Estimated by a model fitted to DFT

Q: What does ML-r2SCAN+rVV10 give for the Hf5Si3(10-10)/Nb3Sn(110) interface?
A: The W_sep is 5.3 J m-2.

Task: estimate the ML-r2SCAN+rVV10 result for the BaPbO3(121)/BaZrO3(110) interface.
Answer: W_sep 2.75 J m-2

Q: What does ML-r2SCAN+rVV10 give for the Mo3Si(100)/SiO2(001) [P41212] interface (remark: this method failed a lab check: work of separation)?
A: The W_sep is 2.96 J m-2.

Task: estimate the ML-r2SCAN+rVV10 result for the PdHg(101)/Ni3P(101) interface.
Answer: W_sep 2.58 J m-2

Task: estimate the ML-r2SCAN+rVV10 result for the TaSi2(10-10)/Mo3Ga(100) interface.
Answer: W_sep 5.05 J m-2

Q: What does ML-r2SCAN+rVV10 give for Pm-3m TmAu(111) on Pm-3n V3Ge(111)?
A: The W_sep is 3.01 J m-2.

Task: estimate the ML-r2SCAN+rVV10 result for the TiRe(111)/Dy2O2Te(103) interface (remark: this method failed a lab check: work of separation).
Answer: W_sep 1.99 J m-2

Task: estimate the ML-r2SCAN+rVV10 result for a film of V(110) on MoSi2(101) (remark: this method has passed no lab check, and failed one on pairs that react).
Answer: W_sep 4.59 J m-2

Task: estimate the ML-r2SCAN+rVV10 result for Fm-3m Cu(110) on Fm-3m Na2Se(110) (remark: this method failed a lab check: work of separation).
Answer: W_sep 0.92 J m-2

Task: estimate the ML-r2SCAN+rVV10 result for the Ta(100)/SrMg2Bi2(0001) interface (remark: this method failed a lab check: work of separation).
Answer: W_sep 1.78 J m-2

Task: estimate the ML-r2SCAN+rVV10 result for the Nb3Se4(10-10)/Nb2Se(001) interface.
Answer: W_sep 1.04 J m-2

Q: What does ML-r2SCAN+rVV10 give for the Pd(110)/Cd(0001) interface?
A: The W_sep is 3.23 J m-2.